Machine-learning estimates, not calculations

orthorhombic YGe₃(001) on an orthorhombic Ag₃Sn(100) substrate; ML-r2SCAN+rVV10; work of separation 1.44 J/m²
tetragonal PtS(110) on an orthorhombic ZnSiN₂(100) substrate; ML-r2SCAN+rVV10; work of separation 1.96 J/m²
tetragonal CuAu(001) on a zinc-blende AlSb(110) substrate; ML-r2SCAN+rVV10 (remark: this method failed a lab check: work of separation); work of separation 1.97 J/m²
antifluorite Na₂O(111) on a trigonal BaMg₂P₂(0001) substrate; ML-r2SCAN+rVV10; work of separation 0.73 J/m²
AuCu3-type TmIn₃(110) on a B₂₇-TiB(101) substrate; ML-r2SCAN+rVV10; work of separation 3.18 J/m²
cubic AuZn(111) on a hexagonal NiSb(101̄1) substrate; ML-r2SCAN+rVV10; work of separation 2.37 J/m²
hexagonal Tc(0001) on an α-V₃S(110) substrate; ML-r2SCAN+rVV10; work of separation 4.22 J/m²
chalcopyrite ZnSnSb₂(100) on a rhombohedral KLaS₂(101̄4) substrate; ML-r2SCAN+rVV10; work of separation 0.3 J/m²
Fd-3m HfMo2(110) on Pm-3n V3Ge(110); ML-r2SCAN+rVV10; work of separation 5.44 J/m²
K(110)/TiSi₂(001) (C49 type) stack; ML-r2SCAN+rVV10 (remark: this method has passed no lab check, and failed one on pairs that react); work of separation 0.8 J/m²
cubic LaCd(110) on a fcc Pt(100) substrate; ML-r2SCAN+rVV10; work of separation 4.49 J/m²
Pnma TiB(001) on C2/m BaBiO3(111); ML-r2SCAN+rVV10 (remark: this method failed a lab check: work of separation); work of separation 4.27 J/m²